Properties predicted by machine learning for materials that may not exist (not first-principles results):

ML-r2SCAN+rVV10 with HSE06 band edges run on 1L MoS2/TiS2 (remark: this method failed a lab check) finished: Schottky barrier to the conduction band = 1.61 eV
ML-r2SCAN+rVV10 with HSE06 band edges run on 1L PdS2/NiSi2(110) (remark: this method failed a lab check) finished: Schottky barrier to the conduction band = 0.68 eV
ML-r2SCAN+rVV10 with HSE06 band edges run on 1L MoTe2/Sn(100) (remark: this method failed a lab check) finished: Schottky barrier to the conduction band = 0.56 eV
ML-r2SCAN+rVV10 with HSE06 band edges run on monolayer GaS on Y(0001) (remark: this method failed a lab check) finished: Schottky barrier to the conduction band = 1.59 eV
ML-r2SCAN+rVV10 with HSE06 band edges run on 1L PtTe2/Nb2CS2 (remark: this method failed a lab check) finished: Schottky barrier to the conduction band = 1.02 eV
ML-r2SCAN+rVV10 with HSE06 band edges run on monolayer WSe2 on Cu(110) (remark: this method failed a lab check) finished: Schottky barrier to the conduction band = 0.63 eV
ML-r2SCAN+rVV10 with HSE06 band edges run on 1L MoTe2/HfTe2 (remark: this method failed a lab check) finished: Schottky barrier to the conduction band = 1.10 eV
ML-r2SCAN+rVV10 with HSE06 band edges run on 1L PtSe2/Fe(100) (remark: this method failed a lab check) finished: Schottky barrier to the conduction band = 1.17 eV
ML-r2SCAN+rVV10 with HSE06 band edges run on 1L SnS/Td-MoTe2 (remark: this method failed a lab check) finished: Schottky barrier to the conduction band = 1.62 eV
ML-r2SCAN+rVV10 with HSE06 band edges run on 1L phosphorene/RuO2(110) (remark: this method failed a lab check) finished: Schottky barrier to the conduction band = 0.35 eV
ML-r2SCAN+rVV10 with HSE06 band edges run on 1L Sb2Te3/As(01-12) (remark: this method failed a lab check) finished: Schottky barrier to the conduction band = -0.04 eV
ML-r2SCAN+rVV10 with HSE06 band edges run on monolayer antimonene on Pd(111) (remark: this method failed a lab check) finished: Schottky barrier to the conduction band = 1.01 eV
ML-r2SCAN+rVV10 with HSE06 band edges run on 1L GaTe/Ag(111) (remark: this method failed a lab check) finished: Schottky barrier to the conduction band = 0.42 eV
ML-r2SCAN+rVV10 with HSE06 band edges run on 1L GeS/Pd(110) (remark: this method failed a lab check) finished: Schottky barrier to the conduction band = 1.14 eV
ML-r2SCAN+rVV10 with HSE06 band edges run on 1L PdS2/ZrSiS (remark: this method failed a lab check) finished: Schottky barrier to the conduction band = 0.83 eV
ML-r2SCAN+rVV10 with HSE06 band edges run on 1L WS2/NbN(100) (remark: this method failed a lab check) finished: Schottky barrier to the conduction band = 0.24 eV
ML-r2SCAN+rVV10 with HSE06 band edges run on 1L phosphorene/ZrSiS (remark: this method failed a lab check) finished: Schottky barrier to the conduction band = 0.85 eV
ML-r2SCAN+rVV10 with HSE06 band edges run on 1L ZrS2/VN(100) (remark: this method failed a lab check) finished: Schottky barrier to the conduction band = 0.31 eV
ML-r2SCAN+rVV10 with HSE06 band edges run on 1L HfSe2/Pt(100) (remark: this method failed a lab check) finished: Schottky barrier to the conduction band = 0.49 eV
ML-r2SCAN+rVV10 with HSE06 band edges run on 1L ZrNCl/VN(100) (remark: this method failed a lab check) finished: Schottky barrier to the conduction band = 0.09 eV
ML-r2SCAN+rVV10 with HSE06 band edges run on 1L GeS/Zr(0001) (remark: this method failed a lab check) finished: Schottky barrier to the conduction band = 1.31 eV
ML-r2SCAN+rVV10 with HSE06 band edges run on 1L PdS2/RhTe2 (remark: this method failed a lab check) finished: Schottky barrier to the conduction band = 0.96 eV
ML-r2SCAN+rVV10 with HSE06 band edges run on 1L ZrNCl/NiSi2(110) (remark: this method failed a lab check) finished: Schottky barrier to the conduction band = 0.27 eV
ML-r2SCAN+rVV10 with HSE06 band edges run on 1L phosphorene/Ga(010) (remark: this method failed a lab check) finished: Schottky barrier to the conduction band = 0.56 eV
ML-r2SCAN+rVV10 with HSE06 band edges run on 1L MoSSe (S side down)/RhTe2 (remark: this method failed a lab check) finished: Schottky barrier to the conduction band = 0.59 eV
ML-r2SCAN+rVV10 with HSE06 band edges run on 1L HfSe2/TiN(100) (remark: this method failed a lab check) finished: Schottky barrier to the conduction band = 0.14 eV
ML-r2SCAN+rVV10 with HSE06 band edges run on 1L ZrS2/NbC(100) (remark: this method failed a lab check) finished: Schottky barrier to the conduction band = 0.31 eV
ML-r2SCAN+rVV10 with HSE06 band edges run on 1L ZrNCl/TiC(100) (remark: this method failed a lab check) finished: Schottky barrier to the conduction band = 0.20 eV
ML-r2SCAN+rVV10 with HSE06 band edges run on monolayer SnSe on RhTe2 (remark: this method failed a lab check) finished: Schottky barrier to the conduction band = 1.31 eV
ML-r2SCAN+rVV10 with HSE06 band edges run on 1L phosphorene/TaN(100) (remark: this method failed a lab check) finished: Schottky barrier to the conduction band = 0.36 eV
ML-r2SCAN+rVV10 with HSE06 band edges run on 1L Bi2Te3/Ru(10-11) (remark: this method failed a lab check) finished: Schottky barrier to the conduction band = -0.60 eV
ML-r2SCAN+rVV10 with HSE06 band edges run on 1L Bi2Te3/Ir(111) (remark: this method failed a lab check) finished: Schottky barrier to the conduction band = -0.59 eV